Fr₅O₆At in No. 12, At vacancy diffusion, ion charge: 1, path: the easiest; ML-HSE06 on a learned potential's paths; activation energy for migration: 1.63 eV
strontium lanthanum silicide SrLa₂Si₂ in No. 127, La vacancy diffusion, path: the easiest; ML-r2SCAN on a learned potential's paths; activation energy for migration: 1.37 eV
SrP3 in C2/m, Sr migration by the vacancy mechanism, path: the easiest; ML-r2SCAN on a learned potential's paths; activation energy for migration: 0.96 eV
strontium scandium oxide SrSc₂O₄ in No. 63, Oᵢ migration, ion charge: -2, path: the easiest; ML-r2SCAN on a learned potential's paths; activation energy for migration: 0.45 eV
ScTiMoN2 in P213, N migration by the interstitial mechanism, path: the easiest; ML-r2SCAN on a learned potential's paths; activation energy for migration: 1.44 eV
Ag2CdSiSe2Te2 in C2, Ag migration by the interstitial mechanism, charge: 1, path: the easiest; ML-HSE06 on a learned potential's paths; activation energy for migration: 0.18 eV
PdGa₁₅O₁₇F₁₅ in No. 3, F vacancy diffusion, ion charge: -1, path: the easiest; ML-HSE06 on a learned potential's paths; activation energy for migration: 1.56 eV
barium zirconium oxide Ba₆ZrO₈ in No. 63, Ba vacancy diffusion, ion charge: 2, path: the easiest; ML-r2SCAN on a learned potential's paths; activation energy for migration: 1.03 eV
Ba-Ca-Ir-Au compound Ba₂₄Ca₄Ir₅Au₆ in No. 115, Au vacancy diffusion, path: the easiest; ML-r2SCAN on a learned potential's paths; activation energy for migration: 1.55 eV
actinium tantalum oxide AcTaO₄ in No. 36, Taᵢ migration, ion charge: 2, path: the easiest; ML-r2SCAN on a learned potential's paths; activation energy for migration: 1.87 eV
iron magnesium carbide Fe₃MgC in No. 221, C vacancy diffusion, path: the easiest; ML-r2SCAN on a learned potential's paths; activation energy for migration: 2.96 eV
wurtzite-derived ZnTiN₂, Znᵢ migration, ion charge: 2, path: the easiest; ML-r2SCAN on a learned potential's paths; activation energy for migration: 0.30 eV
iron copper oxide FeCuO₂ in No. 123, O vacancy diffusion, path: the easiest; ML-r2SCAN on a learned potential's paths; activation energy for migration: 0.97 eV
mercury beryllium telluride HgBe₃Te₄ in No. 215, Beᵢ migration, ion charge: 2, path: the easiest; ML-r2SCAN+rVV10 on a learned potential's paths; activation energy for migration: 0.55 eV
Ag-Mn compound AgMn in No. 194, Ag vacancy diffusion, path: the easiest; ML-r2SCAN on a learned potential's paths; activation energy for migration: 0.43 eV
Ba₂Ca₃Cd₂₃Te₂₄Se₄ in No. 2, Teᵢ migration, path: the easiest; ML-r2SCAN+rVV10 on a learned potential's paths; activation energy for migration: 0.47 eV